Estimates, from a fitted model

compound | ML-estimated incompressibility [GPa]
Er2Si4N6Ge: 141
SrAl2Tl2Ge2O11: 118
europium gallium cobalt sulfide EuGa5Co2S11: 49.6
silicon dicarbide (SiC2): 240
lanthanum thulium chromium oxide La2TmCrO6: 163
Zn4Cl6O: 25.3
RbMn2Al3Zn2 intermetallic: 53
lanthanum nickel boride LaNi2B2: 128